Rough figures, taken from calculations and perturbed at random

Q: What does approximate HSE06 give for the first-neighbour pair formed by La substituting for Hf and substitutional Ti on the Hf site in HfZrO4 [Pc] (an ordered alloy)?
A: The binding energy in the neutral charge state is 0.05 eV.

Task: estimate the approximate HSE06 result for interstitial O beside Sn on the Hf site in monoclinic HfO2.
Answer: depth of the 0/-2 level below the CBM 3.2 eV

Task: estimate the approximate HSE06 result for Cu_i^+2 in In2O3 (bixbyite, unpaired electrons: 1).
Answer: migration energy (in all three dimensions) 0.3 eV

Q: What does approximate r2SCAN give for Ni_i, q = +1 in zinc-blende GaAs (unpaired electrons: 1)?
A: The energy barrier for diffusion (excluding formation) (in all three dimensions) is 0.06 eV.